Estimates, from a fitted model

# ML-estimated volume per atom [Å³]; ML-estimated melting point T_m [kelvins]; ML-estimated formation enthalpy [eV per atom]
As4Re3: 16.43 1800 -0.15
Li2PRh: 13.21 1300 -0.77
BFeKP2Si11: 17.31 1300 -0.18
In2TeSb: 29.2 830 -0.27
LaO6TaTe: 14.51 1700 -2.72
SrP4H32C4Br2O20: 9.90 530 -1.20
GeRhS: 16.26 1400 -0.60
CsLu2Li3Se5: 24.9 1500 -1.72